Machine-learning estimates for possibly hypothetical materials (not first-principles results):

Calculations on PbZn31S32 [P-43m] with ML-r2SCAN meta-GGA yield a volume of 19.8 Å³ per atom.

With ML-r2SCAN meta-GGA, we obtain for CNbRu3 [Pm-3m, #221] a volume of 13.1 Å³ per atom.